Surrogate-model predictions

PtSn(10$\bar{1}$1) (P6$_3$/mmc)/ZrIr$_3$(100) (Pm$\bar{3}$m) interface by ML-r2SCAN+rVV10 → separation work 3.6 J/m^2